Machine-learning estimates, not calculations

| Formula | Functional | Remark | Work of separation [J/m²] |
|---|---|---|---|
| Fm-3m Co2MnGa(100) on Fd-3m Ge(100) | surrogate r2SCAN+rVV10 | this method failed a lab check: work of separation | 3.63 |
| MgB$_{4}$(101) covered by BP(100) | surrogate r2SCAN+rVV10 | - | 3.32 |
| P63mc MoN(11-20) on Pm-3m ZrIr3(111) | surrogate r2SCAN+rVV10 | - | 4.48 |
| TiN(001)–X1 oxyorthosilicate-type La$_{2}$SiO$_{5}$(−101) interface | surrogate r2SCAN+rVV10 | this method failed a lab check: a work of adhesion's change between two substrates | 1.05 |
| Ag(111) covered by Mo$_{5}$Si$_{3}$(100) | surrogate r2SCAN+rVV10 | - | 2.66 |
| Li(110)–Si-terminated 312 MAX-type Ti$_{3}$SiC$_{2}$(0001) interface | surrogate r2SCAN+rVV10 | this method has passed no lab check, and failed one on pairs that react | 2.39 |
| PrMg$_{2}$(111) covered by LaB$_{6}$(111) | surrogate r2SCAN+rVV10 | - | 2.23 |
| rhombohedral Ga$_{2}$O$_{3}$(10-11) covered by HfB$_{12}$(111) | surrogate r2SCAN+rVV10 | this method failed a lab check: work of separation | 3.01 |
| ScPt$_{3}$(100) covered by ZrB$_{2}$(11-20) | surrogate r2SCAN+rVV10 | - | 4.31 |
| Fm-3m TbAs(100) on Fm-3m CaF2(110) | surrogate r2SCAN+rVV10 | this method failed a lab check: work of separation | 0.61 |
| HfO$_{2}$(010) [Pbca] covered by Sb$_{2}$Te(0001) | surrogate r2SCAN+rVV10 | this method failed a lab check: work of separation | 0.5 |
| Zr(0001) on TiN(110) (rock salt structure) | surrogate r2SCAN+rVV10 | this method has passed no lab check, and failed one on pairs that react | 4.22 |
| Ag$_{3}$PS$_{4}$(010) covered by Ni$_{2}$B(101) | surrogate r2SCAN+rVV10 | this method failed a lab check: work of separation | 1.71 |
| Al(001)–rock salt-type ZrN(001) interface | surrogate r2SCAN+rVV10 | this method has passed no lab check, and failed one on pairs that react | 1.84 |
| F-43m GaAs(110) on Fm-3m CrN(100) | surrogate r2SCAN+rVV10 | - | 0.72 |
| Bi(01-12) covered by HfSi(001) | surrogate r2SCAN+rVV10 | - | 1.44 |
| Cu(110) covered by Ta$_{2}$N(0001) | surrogate r2SCAN+rVV10 | - | 4.29 |
| P42/nmc Nb4O5(101) on I41md TaAs(001) | surrogate r2SCAN+rVV10 | - | 3.1 |
| C2/m Ni3Sn4(20-1) on I41/a CaZnF4(001) | surrogate r2SCAN+rVV10 | this method failed a lab check: work of separation | 0.39 |
| Y(0001)–W-terminated tungsten carbide-type WC(0001) interface | surrogate r2SCAN+rVV10 | this method has passed no lab check, and failed one on pairs that react | 3.22 |
| Pt(111)–B-terminated aluminium diboride-type AlB$_{2}$(0001) interface | surrogate r2SCAN+rVV10 | this method has passed no lab check, and failed one on pairs that react | 3.05 |
| HoRh(111) covered by Ru(0001) | surrogate r2SCAN+rVV10 | - | 3.81 |
| RhSi(111) covered by Fe$_{3}$Si(111) | surrogate r2SCAN+rVV10 | - | 4.8 |
| Hf$_{3}$Al$_{3}$C$_{5}$(0001) covered by Cu$_{2}$SnTe$_{3}$(121) | surrogate r2SCAN+rVV10 | - | 1.8 |